Surrogate-model predictions

estimated r2SCAN+rVV10 gives a film of NdCd(111) on CsICl2(01-12) (remark: this method failed a lab check: work of separation) a work of separation of 2.33 J/m².